| Formula | Symmetry | Case | Theory | Remark | Result |
|---|---|---|---|---|---|
| Bi4Sc2LiSbO12 | P-1 | (221) slab | ML-r2SCAN | - | ionization potential 5.80 eV |
| Mo4Ta7Hf | P-3m1 | - | ML-PBEsol | - | shear modulus 66 GPa |
| Er2SiO5 | P2/m | (10-2) surface | an ML model of the study of adsorption in HSE06+D4 (starting from r2SCAN's structures) | - | adsorption energy of H by HSE06+D4 1.50 eV |
| Sn4Ca3BaO12 | Pm | - | ML-r2SCAN+rVV10 | - | bulk modulus 167 GPa |
| Pm-3m HoMg(100) on F-43m ZnTe(110) | - | - | ML-r2SCAN+rVV10 with HSE06 band edges | this method failed a lab check; 4f levels left out | electron barrier 0.91 eV |
| CdK2GeOSeS2 | Cc | - | ML-r2SCANh | without LO-TO splitting | highest zone-center phonon 704 cm-1 |
| Y6Sr2BaO12 | P-6 | - | ML-PBE0 | - | electronic permittivity 3.69 |
| TiTe2(0001) (P-3m1)/CaMg2As2(0001) (P-3m1) interface | - | - | ML-r2SCAN+rVV10 with HSE06 band edges | this method failed a lab check | electron barrier 1.86 eV |
| Cu3Pb/a-HfSiO4 gate stack | - | - | ML-r2SCAN | a learned potential made the glass; this method failed a lab check | effective work function 4.35 eV |
| PtSb | P2_1/m | - | ML-r2SCAN | - | bulk modulus 133 GPa |
| CuMgCdInSe4 | I-4 | - | ML-r2SCAN+rVV10 | - | hole mass 1.11 m_e |
| AuAgYLa | F-43m | - | ML-PBEsol | - | shear modulus 21.9 GPa |
| β-NaFeO2-structured MgSiN2(010) covered by Au(001) | - | - | ML-r2SCAN+rVV10 with HSE06 band edges | - | electron barrier 3.33 eV |
| CdBi8Sr3O24 | P-31m | - | ML-HSE06 | - | estimated band gap 2.30 eV |
| Rh2BaB2 | I4/mmm | (103) slab | ML-r2SCAN | - | work function 3.22 eV |
| TaB4W | P-31m | B–W exchange defect, charge: 0 | ML-r2SCAN | - | energy to exchange two nearby atoms 5.75 eV |
| Sb3Tc/a-ZrO2 gate stack, interfacial oxygen 4.5 nm⁻² | - | - | ML-r2SCAN | a learned potential made the glass; this method failed a lab check | effective work function 4.84 eV |
| ThCu2Ba2Te5 | C2/m | - | ML-r2SCAN+rVV10 | - | bulk modulus 39.7 GPa |
| Cu8Pd14Au2O25 | I41/acd | (101) surface | ML-r2SCAN | - | adsorption energy of H2O by r2SCAN -1.06 eV |
| KSrYB2O6 | P2_1/m | Cr dopant on a B site | ML-HSE06 | further charges may be stable | transition level above valence band (0/-1) 4.08 eV |
| amorphous Sb77Ti23 oxynitride with 9% N | - | - | an ML model of a learned potential | - | density 4.85 g/cm³ |
| Nd8SrBa3O16 | P2_12_12_1 | - | ML-HSE06 | - | electronic permittivity 3.83 |
| LaAlO3 | Pnma | (111) surface, from the bulk band edges | ML-HSE06 | - | ionization potential 7.16 eV |
| Re3CuRb3F25 | P-1 | - | ML-HSE06 | - | electronic permittivity 2.23 |